Machine-learning estimates, not calculations

beta-Ga2O3 in C2/m, Cl_i interstitial beside titanium at a gallium site by ML-estimated HSE06 -> charge-conserving binding energy for Ti_Ga(0) + Cl_i(0) → Ti_Ga–Cl_i(0) 0.77 eV
monoclinic HfO2, As at a site normally held by Hf next to C substituting for O by ML-estimated HSE06 -> fixed-charge binding energy (q = +1) 2.92 eV
wurtzite AlN, P on the N site next to a Zr_Al substitution by ML-predicted HSE06 -> stabilization energy of the pair in P_N(+3) + Zr_Al(+1) → P_N–Zr_Al(+4) -0.82 eV
zinc-blende SiC, V_Si-Cr_i pair by surrogate HSE06 -> binding energy (positive if they attract) (between neutral defects) 4.67 eV